Estimated by a model fitted to DFT

Compound & Method & Remark & Result \\
\hline
CuAu (101) bonded to ThO$_2$ (110) (fluorite type) & ML-predicted r2SCAN+rVV10 & this method failed a lab check: a work of adhesion's change between two substrates & work of separation (WoS) 0.98 J/m² \\
Be (0001) bonded to WSi-terminated W$_5$Si$_3$ (110) (W5Si3 type) & ML-predicted r2SCAN+rVV10 & this method has passed no lab check, and failed one on pairs that react & work of separation (WoS) 4.18 J/m² \\
Dy (10$\bar{1}$0) (P6$_3$/mmc)/BaWO$_4$ (001) (I4$_1$/a) & ML-predicted r2SCAN+rVV10 & this method failed a lab check: work of separation & work of interfacial separation 1.31 J/m² \\
NdSb (100) (Fm$\bar{3}$m)/W (100) (Im$\bar{3}$m) & ML-predicted r2SCAN+rVV10 & - & work of interfacial separation 3.02 J/m² \\
TiSe (10$\bar{1}$0) (P6$_3$/mmc)/Nb$_3$Au (110) (Pm$\bar{3}$n) & ML-predicted r2SCAN+rVV10 & - & work of interfacial separation 2.92 J/m² \\
La (111) bonded to B-terminated YB$_2$ (0001) (aluminium diboride type) & ML-predicted r2SCAN+rVV10 & this method has passed no lab check, and failed one on pairs that react & work of separation (WoS) 4.71 J/m² \\
Ta$_2$Se (001) (P4/nmm)/AlP (100) (F$\bar{4}$3m) & ML-predicted r2SCAN+rVV10 & this method failed a lab check: work of separation & work of interfacial separation 0.39 J/m² \\
Pm-3m ScPd3(100) on P6322 Ni3N(0001) & ML-predicted r2SCAN+rVV10 & - & work of interfacial separation 3.98 J/m² \\
Au (110) (Fm$\bar{3}$m)/PbF$_4$ (001) (I4/mmm) & ML-predicted r2SCAN+rVV10 & this method failed a lab check: work of separation & work of interfacial separation 0.92 J/m² \\
Ca (111) bonded to CaO (110) (rock salt type) & ML-predicted r2SCAN+rVV10 & this method failed a lab check: a work of adhesion's change between two substrates & work of separation (WoS) 1.29 J/m² \\
Zr (0001) (P6$_3$/mmc)/Ta$_5$B$_6$ (010) (Cmmm) & ML-predicted r2SCAN+rVV10 & - & work of interfacial separation 5.32 J/m² \\
Ti$_3$AlC (100) (Pm$\bar{3}$m)/LaMg (100) (Pm$\bar{3}$m) & ML-predicted r2SCAN+rVV10 & - & work of interfacial separation 2.21 J/m² \\
GdSb (100) (Fm$\bar{3}$m)/Sn (100) (I4$_1$/amd) & ML-predicted r2SCAN+rVV10 & - & work of interfacial separation 1.06 J/m² \\
ZrAl$_3$ (001) (I4/mmm)/ZrSi$_2$ (010) (Cmcm) & ML-predicted r2SCAN+rVV10 & - & work of interfacial separation 3 J/m² \\
Ru (0001) bonded to GeO$_2$ (101) (rutile structure) & ML-predicted r2SCAN+rVV10 & this method failed a lab check: a work of adhesion's change between two substrates & work of separation (WoS) 2.09 J/m² \\
Au$_2$O$_3$ (010) (Fdd2)/Pr$_2$O$_3$ (0001) (P$\bar{3}$m1) & ML-predicted r2SCAN+rVV10 & - & work of interfacial separation 2.67 J/m² \\
CuAu$_3$ (100) (Pm$\bar{3}$m)/BeSe (110) (F$\bar{4}$3m) & ML-predicted r2SCAN+rVV10 & this method failed a lab check: work of separation & work of interfacial separation 1.05 J/m² \\
RbI (110) (Fm$\bar{3}$m)/HfS$_3$ (001) (P2$_1$/m) & ML-predicted r2SCAN+rVV10 & - & work of interfacial separation 0.25 J/m² \\
Au$_2$O$_3$ (010) (Fdd2)/SiO$_2$ (10$\bar{1}$0) (P3$_2$21) & ML-predicted r2SCAN+rVV10 & - & work of interfacial separation 2.68 J/m² \\
Pnma Ni3B(001) on Pnma ZrPtGe(001) & ML-predicted r2SCAN+rVV10 & - & work of interfacial separation 3.9 J/m² \\
NbN (10$\bar{1}$0) (P$\bar{6}$m2)/PtO$_2$ (010) (Pnnm) & ML-predicted r2SCAN+rVV10 & this method failed a lab check: work of separation & work of interfacial separation 1.85 J/m² \\
Sr(001) on TaN(110) (rock salt structure) & ML-predicted r2SCAN+rVV10 & this method has passed no lab check, and failed one on pairs that react & work of separation (WoS) 2.48 J/m² \\
Cu$_3$Ge (001) (Pmmn)/TlBiS$_2$ (0001) (R$\bar{3}$m) & ML-predicted r2SCAN+rVV10 & this method failed a lab check: work of separation & work of interfacial separation 0.56 J/m² \\
TaAs$_2$ (20$\bar{1}$) (C2/m)/CuAl$_2$ (211) (I4/mcm) & ML-predicted r2SCAN+rVV10 & - & work of interfacial separation 1.96 J/m² \\